Calculated results with some random noise added

compound & space group & case & method & remark & result \\
\hline
ZnTe & - & Be interstitial [+2], zinc-blende & approximate HSE06 & - & migration energy (in all three dimensions) 0.42 eV \\
TiO2 & P42/mnm & mobile interstitial Cr in charge state +3, rutile, unpaired electrons: 3 & approximate r2SCAN & By the program's test, r2SCAN's top is a crossing of two electronic states, and not a smooth saddle & diffusion barrier (along [0 0 1]) 1.58 eV \\
ZnO & - & Si_int(+4), wurtzite & approximate r2SCAN & - & migration enthalpy (within the (0 0 1) plane) 1.97 eV \\
bulk 2H-WSe2 & - & C on interstitial sites [0] & approximate r2SCAN & - & rate-limiting migration barrier (within the (0 0 1) plane) 1.45 eV \\
Ge & Fd-3m & Cr on interstitial sites [+1], diamond-cubic, unpaired electrons: 5 & approximate HSE06 & - & migration barrier (in all three dimensions) 0.51 eV \\
GeO2 & - & Al interstitial in the +1 charge state, α-quartz & approximate HSE06 & - & activation energy for migration (in all three dimensions) 2.45 eV \\
CaF2 & Fm-3m & N_i(+1), fluorite-type, unpaired electrons: 2 & approximate r2SCAN & - & rate-limiting migration barrier (in all three dimensions) 0.55 eV \\
SiC & F-43m & H migration by the interstitial mechanism, 3C, charge +1 & approximate r2SCAN & - & migration barrier (in all three dimensions) 0.73 eV \\
GaP & F-43m & migration of interstitial Br, zinc-blende, charge +1 & approximate r2SCAN & - & migration enthalpy (in all three dimensions) 0.76 eV \\
bulk 2H-WS2 & - & Zn_int, q = +2 & approximate r2SCAN & - & migration energy (within the (0 0 1) plane) 0.41 eV \\
rock-salt ZrN & - & Cu(Zr) diffusing via V(Zr) & approximate r2SCAN & - & kinetic barrier to long-range diffusion (in all three dimensions) 2.85 eV \\